amorphous Ni75Ge25 oxide by ML-r2SCAN+rVV10 (remark: a learned potential made the glass) → mass density (ρ) 5.25 g/cm3
Zn-Al-Ti-O glass (cation ratio Zn:Al:Ti = 62:21:17) by ML-r2SCAN+rVV10 (remark: a learned potential made the glass) → mass density (ρ) 4.69 g/cm3
Ti-Hf-Al-O glass (cation ratio Ti:Hf:Al = 53:27:20) by ML-r2SCAN+rVV10 (remark: a learned potential made the glass) → mass density (ρ) 5.50 g/cm3
amorphous Ge37S18Se45 by ML-r2SCAN+rVV10 (remark: a learned potential made the glass) → mass density (ρ) 4.01 g/cm3
niobium-tellurium-selenium-sulfur glass (25 at.% Nb, 24 at.% Te, 37 at.% Se and 14 at.% S) by ML-r2SCAN+rVV10 (remark: a learned potential made the glass) → mass density (ρ) 4.88 g/cm3
IGO glass (Ga:In = 51:49) by ML-r2SCAN+rVV10 (remark: a learned potential made the glass) → mass density (ρ) 6.12 g/cm3
Zn-Ga-O glass (cation ratio Zn:Ga = 74:26) by ML-r2SCAN+rVV10 (remark: a learned potential made the glass) → mass density (ρ) 5.38 g/cm3
Ta-Ba-Pb-O glass (cation ratio Ta:Ba:Pb = 58:28:14) by ML-r2SCAN+rVV10 (remark: a learned potential made the glass) → mass density (ρ) 7.22 g/cm3
W-Hf-O glass (cation ratio W:Hf = 65:35) by ML-r2SCAN+rVV10 (remark: a learned potential made the glass) → mass density (ρ) 6.26 g/cm3
amorphous Ta93Ir7 oxide by ML-r2SCAN+rVV10 (remark: a learned potential made the glass) → mass density (ρ) 7.56 g/cm3
B$_{35.9}$Si$_{5.4}$O$_{47}$N$_{11.7}$ glass by ML-r2SCAN+rVV10 (remark: a learned potential made the glass) → mass density (ρ) 2.05 g/cm3
germanium-silicon-tellurium glass (22 at.% Ge, 29 at.% Si and 49 at.% Te) by ML-r2SCAN+rVV10 (remark: a learned potential made the glass) → mass density (ρ) 4.63 g/cm3
amorphous silicon aluminum oxynitride (Al/(Si+Al) = 0.2, N/(N+O) = 0.5) by ML-r2SCAN+rVV10 (remark: a learned potential made the glass) → mass density (ρ) 2.84 g/cm3
silicon-arsenic-antimony glass (56 at.% Si, 7 at.% As and 37 at.% Sb) by ML-r2SCAN+rVV10 (remark: a learned potential made the glass) → mass density (ρ) 4.42 g/cm3
Y$_{34.7}$Si$_{5.6}$O$_{52.5}$N$_{7.2}$ glass by ML-r2SCAN+rVV10 (remark: a learned potential made the glass) → mass density (ρ) 4.86 g/cm3
indium-tellurium-selenium glass (52 at.% In, 13 at.% Te and 35 at.% Se) by ML-r2SCAN+rVV10 (remark: a learned potential made the glass) → mass density (ρ) 5.94 g/cm3